However they are worded, all statements below give machine-learned estimates of the named method's results, not calculations or measurements. Some random noise has been added.

With ML-predicted r2SCAN, the dopant segregation energy (positive if the dopant prefers the semiconductor interior to every interface site) for Be on Ge(110) with one Si atom in place of a host Ge atom at the interface (remark: an idealized interface) is about -0.6 eV.
Method: ML-predicted r2SCAN; property: interface segregation energy (referenced to the dopant inside the semiconductor, negative if the best interface site attracts it); structure: an interface between NbH2 and Si(110) containing Fe at an interstitial site (remark: an idealized interface); value: -2.3 eV.
Checked the ML-predicted r2SCAN best-site segregation energy for one Cl atom in an interstitial position at the plane of contact between Co and Ge(110) (remark: an idealized interface) and got -2.5 eV.
The interface segregation energy (referenced to the dopant inside the semiconductor, negative if the best interface site attracts it) obtained with ML-predicted r2SCAN for one Ta atom in an interstitial position at the boundary between Si(001) and a film of VGe2 (remark: an idealized interface) is about -1.74 eV.
When Te occupying one Si site located at the SiGe(001)/PdSn3 boundary (remark: an idealized interface) is treated with ML-predicted r2SCAN, the minimum segregation energy (interface minus semiconductor interior, at the most favourable site) is -1.6 eV.
System: interstitial vanadium at the Hf4CuSi4/Si(001) interface (remark: an idealized interface); functional: ML-predicted r2SCAN; interface segregation energy (lowest-energy interface site minus semiconductor bulk site): about -2.4 eV.
What does ML-predicted r2SCAN give for the segregation energy (dopant energy at the best interface site minus that inside the semiconductor) of substitutional Bi at the Ir2Si (Co2Si type)/Si(111) interface (remark: an idealized interface)? -1.00 eV.
At the ML-predicted r2SCAN level, the interfacial dopant segregation energy for an extra F atom between lattice sites at the boundary between SiGe(001) and a film of amorphous Dy0.9Si0.1O1.55 (remark: an idealized interface; a learned potential made the glass) is -2.9 eV.
Note that the ML-predicted r2SCAN solute segregation energy (energy with the dopant at its preferred interface site less that with it in the semiconductor) for an interface between Zr5Ge3 and SiGe(110) containing Co at an interstitial site (remark: an idealized interface) is -1.68 eV.
For an interstitial Pt atom at the interface of Ge(110) with an overlayer of VGe2 (CrSi2 type) (remark: an idealized interface), the bulk-to-interface transfer energy (dopant energy at the best interface site minus that in the semiconductor) expected from ML-predicted r2SCAN is -2.3 eV.
The ML-predicted r2SCAN value of the segregation energy (final minus initial energy as the dopant leaves the semiconductor interior for the best interface site) for the Ni_i defect in the interfacial region of BaSi6/Si(001) (remark: an idealized interface) is -0.90 eV.
The value we adopt for the ML-predicted r2SCAN segregation energy (energy change on moving the dopant from inside the semiconductor to its most stable interface site) of Ge at a site normally held by Si at the buried interface of Hf5Ge3 (Mn5Si3 type)-covered Si(111) (remark: an idealized interface) is about 0.2 eV.
If ML-predicted r2SCAN is used for Bi on a host lattice site located at the SiGe(001)/Cr (bcc) boundary (remark: an idealized interface), the resulting solute segregation energy (energy with the dopant at its preferred interface site less that with it in the semiconductor) is -0.71 eV.
Based on ML-predicted r2SCAN, the minimum segregation energy (interface minus semiconductor interior, at the most favourable site) for the NiGe (MnP type)/Si(001) interface with interstitial Zr (remark: an idealized interface) is estimated at -2.5 eV.
